Learned estimates of DFT results for materials that may not exist (not first-principles results):

When NbMnF6 in C2/m is calculated with ML-r²SCAN+U, the density of states effective mass for electrons is 13.6 m0.
When Ca₃Y₂Sb₄ (calcium yttrium antimonide) in R3 is calculated with ML-DFT (r2SCAN), the density of states effective mass for electrons is 1.99 m0.
We ran ML-r²SCAN+rVV10 on Fe₉H₁₀BF₄BrO₂ in P1̄ and found that its density of states effective mass for electrons is 4.7 m0.
When RhSbS₃ in R3̄ is calculated with ML-r²SCAN+rVV10, the density of states effective mass for electrons is 2.19 m0.